Rough figures, taken from calculations and perturbed at random

Li at an interstitial site adjacent to one S atom in place of a host O atom in monoclinic HfO2 was studied in approximate HSE06 (remark: some electrons of S_O–Li_i(-1) may be the host's own; some electrons of Li_i(-1) may be the host's own; a level of S_O–Li_i may be missing), where its association energy for S_O(0) + Li_i(-1) → S_O–Li_i(-1) equals 0.41 eV.